Estimated by a model fitted to DFT

At the ML-r²SCAN+rVV10 level, a Pnma SrRuO3(010)/P63/mmc Os(10-10) stack shows a work of interfacial separation of 3.98 J/m^2. At the ML-r²SCAN+rVV10 level, Ca(001) on top of wurtzite-structured BeO(10−10) (remark: this method failed a lab check: a work of adhesion's change between two substrates) shows a work of separation (WoS) of 0.53 J/m^2. According to ML-r²SCAN+rVV10, an I4/mmm TiH2(112)/P42/mnm MgF2(100) stack (remark: this method failed a lab check: work of separation) has a work of interfacial separation of 0.99 J/m^2. According to ML-r²SCAN+rVV10, an I-42d CuAlSe2(110)/P-4m2 Ga2AsP(112) [zincblende (110)] stack has a work of interfacial separation of 1.48 J/m^2. At the ML-r²SCAN+rVV10 level, a Pm-3m MgAu(111)/P4/mmm MnIr(112) stack shows a work of interfacial separation of 3.04 J/m^2. According to ML-r²SCAN+rVV10, a P-62m TaN(10-10)/P-3m1 HfTe2(0001) stack has a work of interfacial separation of 1.36 J/m^2. At the ML-r²SCAN+rVV10 level, a P-6m2 MoP(10-11)/Cmcm NaAlF4(010) stack (remark: this method failed a lab check: work of separation) shows a work of interfacial separation of 0.35 J/m^2. According to ML-r²SCAN+rVV10, P63/mmc Re(0001) on P42/mnm TaO2(100) has a work of interfacial separation of 2.74 J/m^2.